This document contains no calculations or measurements, only machine-learned estimates of what each named method would give. Some random noise has been added.

The dopant segregation energy obtained with ML-estimated r2SCAN for the C interstitial at the junction of V3Ge and Si(001) (remark: an idealized interface) is -1.2 eV.
Applied to the Nb_i defect at the interface that Si(110) forms with Rh2Si (remark: an idealized interface), ML-estimated r2SCAN gives the bulk-to-interface transfer energy (dopant energy at the best interface site minus that in the semiconductor) as about -2.15 eV.
Entry for substitutional Si on the Ge site located at the Ge(111)/WNi4 boundary (remark: an idealized interface): ML-estimated r2SCAN interface segregation energy (lowest-energy interface site minus semiconductor bulk site) = -0.41 eV.
With ML-estimated r2SCAN, the interface segregation energy (referenced to the dopant inside the semiconductor, negative if the best interface site attracts it) for Ga at a site normally held by Si at the boundary between SiGe(001) and a film of ScAl3 (remark: an idealized interface) is -0.6 eV.
Entry for an interface between IrSn2 and Si(110) containing the Mo interstitial (remark: an idealized interface): ML-estimated r2SCAN interfacial dopant segregation energy = about -1.8 eV.
Note on Zr2Cu on Si(111) with substitutional Bi at the interface (remark: an idealized interface): interface segregation energy with ML-estimated r2SCAN is -1.1 eV.
The predicted minimum segregation energy (interface minus semiconductor interior, at the most favourable site) for Pt at an interstitial site at an interface site in the ZrOs/Si(001) stack (remark: an idealized interface), using ML-estimated r2SCAN, is -3.2 eV.
